# Values estimated by a neural network for known or invented materials

| Formula | Space group | Method | Result |
|---|---|---|---|
| CoYAgSe2S | Cmcm | ML-r2SCAN meta-GGA | r2SCAN band gap before spin-orbit correction 0.81 eV |
| iron rhodium boride (FeRhB) | No. 46 | ML-r2SCAN meta-GGA | maximum atomic magnetic moment μ_max 2.73 Bohr magnetons |
| potassium copper nickel oxide (KCuNiO2) | No. 4 | ML-r2SCAN+U | energy gain of the FM state over the most stable alternative spin configuration -9 meV per magnetic atom |
| CrIrPdZn | F-43m | ML-r2SCAN meta-GGA | estimated band gap with SOC 0.00 eV |